Predictions of a model fitted to DFT for known or invented materials.

Within ML-r2SCAN+U, NbGa$_3$Ra$_3$Si$_2$O$_{14}$ (P321) (remark: without LO-TO splitting) is found to have an ω$_{max}$(Γ) of 983 1/cm. Within ML-r2SCAN+U, MnS$_2$O$_6$ (P2$_1$/c) (remark: without LO-TO splitting) is found to have an ω$_{max}$(Γ) of 1124 1/cm. Li6LaAs3 (P2/c) was studied in ML-DFT (r2SCAN) (remark: without LO-TO splitting), where its ω$_{max}$(Γ) equals 423 1/cm. Within ML-DFT (r2SCAN), UB$_6$O$_{12}$ (Pc) (remark: without LO-TO splitting) is found to have an ω$_{max}$(Γ) of 1581 1/cm. Within ML-r2SCAN+U, YMoO4 (P4/nbm) (remark: without LO-TO splitting) is found to have an ω$_{max}$(Γ) of 825 1/cm. Within ML-r2SCAN+rVV10, europium yttrium cobalt bromide (Eu$_7$Y$_7$Co$_2$Br$_{24}$) (R$\bar{3}$) (remark: without LO-TO splitting) is found to have an ω$_{max}$(Γ) of 240 1/cm. Cu$_2$Ba$_2$O$_2$TeS (P2$_1$) was studied in ML-DFT (r2SCAN) (remark: without LO-TO splitting), where its ω$_{max}$(Γ) equals 504 1/cm. Within ML-r2SCAN+rVV10, C₉H₁₅CoNO₇P₂ (Cc, monoclinic) (remark: without LO-TO splitting) is found to have an ω$_{max}$(Γ) of 3457 1/cm. Be$_4$Ac$_3$B$_4$N$_3$O$_{22}$ (P$\bar{1}$) was studied in ML-r2SCANh (remark: without LO-TO splitting), where its ω$_{max}$(Γ) equals 1674 1/cm. lithium aluminum fluoride (Li$_3$AlF$_6$) (Cm) was studied in ML-DFT (r2SCAN) (remark: without LO-TO splitting), where its ω$_{max}$(Γ) equals 671 1/cm. magnesium nickel phosphide (MgNi$_6$P$_6$) (Pmmn) was studied in ML-DFT (r2SCAN) (remark: without LO-TO splitting), where its ω$_{max}$(Γ) equals 451 1/cm. Ni$_2$BiBAs$_2$S$_{10}$ (P$\bar{1}$) was studied in ML-r2SCAN+U (remark: without LO-TO splitting), where its ω$_{max}$(Γ) equals 777 1/cm. Within ML-DFT (r2SCAN), Pd$_2$Zn$_2$Y$_3$LaO$_{12}$ (P2$_1$/c) (remark: without LO-TO splitting) is found to have an ω$_{max}$(Γ) of 638 1/cm. Sr$_3$SeO$_6$ (R$\bar{3}$) was studied in ML-DFT (r2SCAN) (remark: without LO-TO splitting), where its ω$_{max}$(Γ) equals 699 1/cm. FeSeO$_3$ (P2$_1$/c) was studied in ML-r2SCAN+rVV10 (remark: without LO-TO splitting), where its ω$_{max}$(Γ) equals 825 1/cm. Mg6GaSn (Amm2) was studied in ML-DFT (r2SCAN) (remark: without LO-TO splitting), where its ω$_{max}$(Γ) equals 268 1/cm. Within ML-DFT (r2SCAN), Sr$_3$O$_2$Te (Immm) (remark: without LO-TO splitting) is found to have an ω$_{max}$(Γ) of 382 1/cm. Within ML-r2SCAN+rVV10, silver palladium selenide (Ag$_2$PdSe$_4$) (P$\bar{4}$2m) (remark: without LO-TO splitting) is found to have an ω$_{max}$(Γ) of 243 1/cm. Within ML-r2SCAN+rVV10, As$_5$H$_2$Ir$_2$F$_{15}$ (P3m1) (remark: without LO-TO splitting) is found to have an ω$_{max}$(Γ) of 2403 1/cm. Within ML-DFT (r2SCAN), magnesium bismuth scandium oxide (Mg$_2$BiScO$_6$) (P2$_1$/c) (remark: without LO-TO splitting) is found to have an ω$_{max}$(Γ) of 683 1/cm. Within ML-r2SCAN+rVV10, C$_6$H$_2$NF$_5$ (Cc) (remark: without LO-TO splitting) is found to have an ω$_{max}$(Γ) of 3100 1/cm. Within ML-HSEsol, InZnCd$_2$Si$_2$As$_5$Te (P1) (remark: without LO-TO splitting) is found to have an ω$_{max}$(Γ) of 403 1/cm. MgCr$_2$P$_2$O$_8$F$_2$ (P1) was studied in ML-r2SCAN+U (remark: without LO-TO splitting), where its ω$_{max}$(Γ) equals 1141 1/cm. Within ML-DFT (r2SCAN), manganese scandium niobium oxide (MnSc$_5$Nb$_6$O$_{24}$) (P$\bar{1}$) (remark: without LO-TO splitting) is found to have an ω$_{max}$(Γ) of 859 1/cm.